compound  method  remark  separation work [J/m^2]
orthorhombic BaNb<sub>2</sub>O<sub>6</sub>(021) covered by hexagonal BeO(11-20)  ML-r2SCAN+rVV10  this method failed a lab check  0.8
P63/mmc LiO(11-20) on P-31m InSiTe3(0001)  ML-r2SCAN+rVV10  this method failed a lab check  0.3
tetragonal HfO<sub>2</sub>(100) covered by trigonal ZrTe<sub>2</sub>(0001)  ML-r2SCAN+rVV10  this method failed a lab check  0.5
P-43m Cu3TaSe4(110) on F-43m AlSb(110)  ML-r2SCAN+rVV10  this method failed a lab check  0.7
Pm-3m PrMg(100) on Fdd2 Y3Ge5(010)  ML-r2SCAN+rVV10  this method failed a lab check  2.3
zinc-blende AlSb(110) covered by pyrochlore Gd<sub>2</sub>Ti<sub>2</sub>O<sub>7</sub>(100)  ML-r2SCAN+rVV10  this method failed a lab check  1.1
monoclinic ZrO<sub>2</sub>(110) covered by hexagonal TaS<sub>2</sub>(0001)  ML-r2SCAN+rVV10  this method failed a lab check  0.5
I41/amd Sn(100) on P-4m2 HgCdTe2(100) [zincblende (110)]  ML-r2SCAN+rVV10  this method failed a lab check  0.5
P63/mmc Ta2GaC(0001) on Fd-3m ZrW2(111)  ML-r2SCAN+rVV10  this method failed a lab check  6.5
antifluorite Na<sub>2</sub>O(110) covered by tetragonal W<sub>5</sub>Si<sub>3</sub>(110)  ML-r2SCAN+rVV10  this method failed a lab check  2.0
rock-salt MgO(100) covered by hexagonal GdInO<sub>3</sub>(11-20), lattice match 2  ML-r2SCAN+rVV10  this method failed a lab check  1.0
zircon-type CaCrO<sub>4</sub>(101) covered by monoclinic NbSe<sub>3</sub>(10-1)  ML-r2SCAN+rVV10  this method failed a lab check  0.3
β-Ba<sub>2</sub>TiO<sub>4</sub>(001) covered by tetragonal CuAlS<sub>2</sub>(110)  ML-r2SCAN+rVV10  this method failed a lab check  1.0
P3121 Se(10-10) on Pmn21 Ag3PS4(100)  ML-r2SCAN+rVV10  this method failed a lab check  0.3
P42/mnm TaO2(100) on Ibam Ba2ZnSb2(110)  ML-r2SCAN+rVV10  this method failed a lab check  0.8
B2 PrMg(100) covered by β-BeO<sub>2</sub>H<sub>2</sub>(001)  ML-r2SCAN+rVV10  this method failed a lab check  1.3
hexagonal PtSn(10-10) covered by tetragonal Sn(110)  ML-r2SCAN+rVV10  this method failed a lab check  1.5
monoclinic Ta<sub>2</sub>O<sub>5</sub>(100) covered by orthorhombic BaCO<sub>3</sub>(100)  ML-r2SCAN+rVV10  this method failed a lab check  0.9
P4/nmm Ba2OTe(001) on Fd-3m ZnAl2S4(110)  ML-r2SCAN+rVV10  this method failed a lab check  0.3
cubic Si(111) covered by monoclinic GeS<sub>2</sub>(001), lattice match 3  ML-r2SCAN+rVV10  this method failed a lab check  1.2
rhombohedral MoS<sub>2</sub>(0001) covered by orthorhombic RuP<sub>2</sub>(010)  ML-r2SCAN+rVV10  this method failed a lab check  0.4
I4/mmm La2O2Te(101) on P-43m Cu3NbS4(110)  ML-r2SCAN+rVV10  this method failed a lab check  0.9
Fm-3m Ag (111)/I-42m Cu₂ZnGeS₄ (001) interface  ML-r2SCAN+rVV10  this method failed a lab check  1.0
hexagonal SrCuAs(11-20) covered by hexagonal La(0001), lattice match 3  ML-r2SCAN+rVV10  this method failed a lab check  1.6